Estimated by a model fitted to DFT

Compound  Theory  Remark  Result
tetragonal dinickel boride (110) on top of β-W(111)  estimated r2SCAN+rVV10  -  separation work 6.15 J m-2
tetragonal cadmium tin arsenide (100) on top of tetragonal barium calcium tungstate (110)  estimated r2SCAN+rVV10  -  separation work 0.61 J m-2
cubic trivanadium silicide (110) on top of hexagonal SrPd$_5$(0001)  estimated r2SCAN+rVV10  -  separation work 4.76 J m-2
iridium(001)/B-ended scandium diboride (0001) (aluminium diboride structure) interface  estimated r2SCAN+rVV10  this method has passed no lab check, and failed one on pairs that react  ideal work of separation (W$_{sep}$) 5.89 J m-2
orthorhombic scandium monogermanide (010) on top of orthorhombic Sr$_2$SnS$_4$(010)  estimated r2SCAN+rVV10  this method failed a lab check: work of separation  separation work 0.94 J m-2
rhombohedral RbNdO$_2$(10$\bar{1}$4) on top of perovskite gadolinium orthogallate (001)  estimated r2SCAN+rVV10  -  separation work 1.22 J m-2
cubic yttrium dititanate (100) on top of tetragonal hafnium oxide (001)  estimated r2SCAN+rVV10  -  separation work 2.08 J m-2
hexagonal magnesium(10$\bar{1}$1) on top of tetragonal copper gallium sulfide (101)  estimated r2SCAN+rVV10  this method failed a lab check: work of separation  separation work 1.3 J m-2